Values estimated by a neural network for possibly hypothetical materials:

* Ba₃SnO(100) deposited on TaB₂(10-12): ML-r2SCAN+rVV10 (remark: this method failed a lab check) separation work 2.18 J/m2